Estimates for ideal, clean interfaces

{"compound": "BiVO4 (010) (C2/c) deposited on Cs2S (100) (Pnma)", "method": "ML-predicted r²SCAN+rVV10", "W_sep [J/m^2]": 0.54}
{"compound": "Pnma Ba3GeO(010) on P4/nmm WO3(001)", "method": "ML-predicted r²SCAN+rVV10", "W_sep [J/m^2]": 1.64}
{"compound": "TaTe2 (20-1) (C2/m) deposited on FeAl6 (001) (Cmcm)", "method": "ML-predicted r²SCAN+rVV10", "W_sep [J/m^2]": 0.88}
{"compound": "Fm-3m Co(100) on Fm-3m Rb2TeCl6(111)", "method": "ML-predicted r²SCAN+rVV10", "remark": "this method failed a lab check: work of separation", "W_sep [J/m^2]": 0.96}
{"compound": "Pd (110) (Fm-3m) deposited on TaNi3 (001) (Pmmn)", "method": "ML-predicted r²SCAN+rVV10", "W_sep [J/m^2]": 3.88}
{"compound": "LaTaO4 (100) (P2_1/c) deposited on Cu3TaS4 (110) (P-43m)", "method": "ML-predicted r²SCAN+rVV10", "W_sep [J/m^2]": 0.91}
{"compound": "Tm (0001) (P6_3/mmc) deposited on PtGe (101) (Pnma)", "method": "ML-predicted r²SCAN+rVV10", "W_sep [J/m^2]": 3.95}
{"compound": "ZrH2 (101) (I4/mmm) deposited on Pm (0001) (P6_3/mmc)", "method": "ML-predicted r²SCAN+rVV10", "W_sep [J/m^2]": 1.96}
{"compound": "P4/mmm MnGa(001) on Fm-3m ZrO2(110)", "method": "ML-predicted r²SCAN+rVV10", "remark": "this method failed a lab check: work of separation", "W_sep [J/m^2]": 1.73}
{"compound": "I4/m Ti4O5(100) on P-6m2 MoP(10-10)", "method": "ML-predicted r²SCAN+rVV10", "W_sep [J/m^2]": 2.69}
{"compound": "Co2Si (101) (Pnma) deposited on Ag2BaSnSe4 (010) (I222)", "method": "ML-predicted r²SCAN+rVV10", "remark": "this method failed a lab check: work of separation", "W_sep [J/m^2]": 2.09}
{"compound": "Ti-terminated Ti2AlN (0001)–La (001) interface", "method": "ML-predicted r²SCAN+rVV10", "remark": "this method has passed no lab check, and failed one on pairs that react", "W_sep [J/m^2]": 2.66}
{"compound": "V3Sn (100) (Pm-3n) deposited on Ag2BaGeS4 (001) (I-42m)", "method": "ML-predicted r²SCAN+rVV10", "remark": "this method failed a lab check: work of separation", "W_sep [J/m^2]": 2.37}
{"compound": "Fe4N (110) (Pm-3m) deposited on Sm2O2Se (01-11) (P-3m1)", "method": "ML-predicted r²SCAN+rVV10", "remark": "this method failed a lab check: work of separation", "W_sep [J/m^2]": 2.04}
{"compound": "Fe3Al (100) (Fm-3m) deposited on CaAg (001) (Cmcm)", "method": "ML-predicted r²SCAN+rVV10", "W_sep [J/m^2]": 2.01}
{"compound": "TiN (110)–Ce (001) interface", "method": "ML-predicted r²SCAN+rVV10", "remark": "this method has passed no lab check, and failed one on pairs that react", "W_sep [J/m^2]": 3.43}
{"compound": "MoC (10-10) (P-6m2) deposited on SrBi2Ta2O9 (100) (Cmc2_1)", "method": "ML-predicted r²SCAN+rVV10", "remark": "this method failed a lab check: work of separation", "W_sep [J/m^2]": 2.3}
{"compound": "Bi2Ru2O7 (100) (Fd-3m) deposited on Ag (100) (Fm-3m)", "method": "ML-predicted r²SCAN+rVV10", "W_sep [J/m^2]": 1.17}
{"compound": "ZrGe (010) (Pnma) deposited on TbTe (100) (Fm-3m)", "method": "ML-predicted r²SCAN+rVV10", "W_sep [J/m^2]": 1.33}
{"compound": "Tb (0001) (P6_3/mmc) deposited on Y6WO12 (01-12) (R-3)", "method": "ML-predicted r²SCAN+rVV10", "remark": "this method failed a lab check: work of separation", "W_sep [J/m^2]": 2.26}
{"compound": "LaSe (100) (Fm-3m) deposited on NbPd3 (001) (I4/mmm)", "method": "ML-predicted r²SCAN+rVV10", "W_sep [J/m^2]": 2.12}
{"compound": "TaIr3 (110) (Pm-3m) deposited on La2O2S (0001) (P-3m1)", "method": "ML-predicted r²SCAN+rVV10", "remark": "this method failed a lab check: work of separation", "W_sep [J/m^2]": 1.83}
{"compound": "Mo2GaC (10-10) (P6_3/mmc) deposited on TiW (110) (Fd-3m) [bcc (110)]", "method": "ML-predicted r²SCAN+rVV10", "W_sep [J/m^2]": 4.14}
{"compound": "R-3m PdCoO2(01-15) on Pm-3m NbRh3(100)", "method": "ML-predicted r²SCAN+rVV10", "W_sep [J/m^2]": 3.86}
{"compound": "Mo (111) (Im-3m) deposited on CuAl (001) (C2/m)", "method": "ML-predicted r²SCAN+rVV10", "W_sep [J/m^2]": 4.02}
{"compound": "I4/mcm Ta2Si(211) on Im-3m Na(111)", "method": "ML-predicted r²SCAN+rVV10", "W_sep [J/m^2]": 1.29}
{"compound": "Fm-3m Mg2Si(110) on Fd-3m ZnAl2O4(110)", "method": "ML-predicted r²SCAN+rVV10", "W_sep [J/m^2]": 1.4}
{"compound": "HgPo (100) (Fm-3m) deposited on PtIn2 (110) (Fm-3m)", "method": "ML-predicted r²SCAN+rVV10", "W_sep [J/m^2]": 1.35}
{"compound": "Os (0001) (P6_3/mmc) deposited on NbAu2 (10-11) (P6/mmm)", "method": "ML-predicted r²SCAN+rVV10", "W_sep [J/m^2]": 4.29}
{"compound": "Zr3Te (101) (I-4) deposited on NiAl (110) (Pm-3m)", "method": "ML-predicted r²SCAN+rVV10", "W_sep [J/m^2]": 2.4}
{"compound": "Pm-3m NiAl(110) on Fd-3m Fe3O4(110)", "method": "ML-predicted r²SCAN+rVV10", "W_sep [J/m^2]": 2.54}
{"compound": "Ta2O5 (111)–V (110) interface", "method": "ML-predicted r²SCAN+rVV10", "remark": "this method failed a lab check: a work of adhesion's change between two substrates", "W_sep [J/m^2]": 2.74}